Machine-learning estimates for materials that may not exist (not calculations)

Calculations on Sr3CdO8 (P21/m) with ML-r²SCAN (remark: without LO-TO splitting) yield a highest-frequency Γ mode without LO–TO splitting of 941 cm^-1.

Calculations on Ru$_{6}$Ca$_{4}$O$_{19}$ (I23) with ML-r²SCAN (remark: without LO-TO splitting) yield a highest-frequency Γ mode without LO–TO splitting of 736 cm^-1.